Estimated by a model fitted to DFT

Nb₃B₄(001) on top of AgInO₂(011̄2) / surrogate r²SCAN+rVV10 (remark: this method failed a lab check: work of separation) / ideal work of separation (W_sep): 2.53 J m-2
orthorhombic perovskite-type LaInO₃(100)/Ba(110) interface / surrogate r²SCAN+rVV10 (remark: this method failed a lab check: a work of adhesion's change between two substrates) / separation work: 1.84 J m-2